## thallium oxychloride (space group No. 59)
ML-HSE06 results
estimated energy band gap: 1.97 eV

## SrPdAl5 (space group P4/mmm)
ML-r2SCAN results
plasma frequency: 5.13 eV

## BaPdPtZn2 (space group No. 129)
ML-r2SCAN results
plasma frequency: 3.76 eV

## tetragonal SnF4(001) on top of cubic GaAs(110)
ML-r2SCAN+rVV10 with HSE06 band edges results
valence band offset E_v(film) − E_v(substrate): -5.44 eV